Estimated by a model fitted to DFT

We ran estimated r²SCAN+rVV10 on I-4 ZnAl2Te4(100) on I-42d AgAlS2(101) and found that its W_sep is 0.44 J m-2.
We ran estimated r²SCAN+rVV10 on manganese aluminum (001) [P4/mmm] covered by HfW2(100) [Fd-3m] and found that its W_sep is 4.81 J m-2.